crystal  method  remark  result
junction between Ga<sub>0.9375</sub>In<sub>0.0625</sub>N and ZnO, (0001) orientation, at the in-plane lattice constant of GaN  ML-HSE06+SOC  this method failed a lab check  valence band discontinuity ΔE<sub>v</sub> (positive if higher in In<sub>0.0625</sub>Ga<sub>0.9375</sub>N) -0.03 eV
Ge/In0.75Al0.25P on InP(110)  ML-HSE06+SOC  this method failed a lab check  valence band discontinuity ΔE<sub>v</sub> (positive if higher in Ge) 1.13 eV